Compound & Symmetry & System & Functional & Thermal diffusivity due to phonons [mm²/s] \\
\hline
tetragonal AuCu₂TaS₄ & P4̄2m, #111 & T = 300 K & ML-r2SCAN & 1.2 \\
ZnSiAs2 & I-42d & at 300 K & ML-r2SCAN & 13 \\
Tb2Hf2O5S2 & C2/m & at 300 K & ML-r2SCAN & 4 \\
orthorhombic RbErBeTe₃ & Cmcm, #63 & T = 300 K & ML-r2SCAN+rVV10 & 1.1 \\
monoclinic Ti₃Cu₄MoO₁₂ & C2, #5 & T = 300 K & ML-r2SCAN+U & 1.0 \\
La6MnGe2S14 & P3 & at 300 K & ML-r2SCAN+rVV10 & 1.2 \\
Na3Cu3P2 & R-3m & at 300 K & ML-r2SCAN & 0.8 \\
orthorhombic PbScInS₄ & Imma, #74 & T = 300 K & ML-r2SCAN & 1.3 \\